Provenance: each value below was estimated by a machine-learned model emulating the named method, and none was calculated or measured. Some random noise has been added.

For an interstitial Zn atom neighboring a Co-for-Ga substitution (Zn_i–Co_Ga) in gallium monoarsenide (GaAs), ML-HSE gives the binding energy (positive if they attract) (between neutral defects) as 0.98 eV.
When an extra chlorine atom between lattice sites trapped by a monovacancy with four Mg substituted in its first shell in silicon (Si) is treated with ML-HSE, the interstitial detachment energy (cost of moving the added interstitial far from the cluster, all species neutral) is 5.2 eV.
Within the ML-HSE approximation, the total binding energy (fully separated minus clustered, neutral charge states throughout) for the vacancy-dopant cluster S2Al2V in Si-I takes the value 7.21 eV.
The ML-r²SCAN+rVV10 number for the film-substrate work of separation (including relaxation, with the impurity remaining on the surface where it is more stable) of Cr(110) bonded to lithium niobate-type LiTaO3(10-10) with sulfur at a coverage of 0.58 ML in between (remark: this method failed a lab check: a work of adhesion's change between two substrates) is 0.36 J/m².
The ML-HSE value of the complex binding energy (positive = bound) for neutral defects for C on Hf's site next to interstitial W in monoclinic HfO2 (P21/c) is 3.6 eV.
Evaluating the relaxed separation work (lower of the values for leaving the impurity on the film or on the substrate) for the Sc(0001)-on-TiSi-terminated Mn5Si3-type Ti5Si3(0001) interface carrying a sheet density of 1.3e15 oxygen atoms per cm² (remark: not checked against measurements) with ML-r²SCAN gives 1.6 J/m².
The table lists the ML-HSE binding energy (neutral pair from neutral constituents, energy cost of separating the pair) for interstitial W next to interstitial W in CaF2 (Fm-3m) as about 0.27 eV.
The value we adopt for the ML-r²SCAN segregation energy (negative when the best interface site is more stable than a site inside the semiconductor) of the WSi2/SiGe(001) heterointerface hosting one sulfur atom in place of a host Si atom (remark: an idealized interface) is about -2.3 eV.
Q: What is the ML-r²SCAN work of separation for the Sn(100)/Co-terminated FeSi-type CoSi(111) stack with an amount of titanium equivalent to 3/4 ML between the layers (remark: not checked against measurements)? A: 2.3 J/m².
The ML-HSE result for the binding energy (positive if they attract) (between neutral defects) of vanadium in an interstitial position complexed with Si at the B position in zinc-blende boron nitride is 1.4 eV.
